LaYFe2Ga (Imm2) / ML-r2SCAN meta-GGA / ωp: 2.2 eV